Machine-learning estimates (not calculations).

Q: What does ML-r2SCAN give for Sn3Pd (Pmma)?
A: The shear modulus is 25.3 GPa.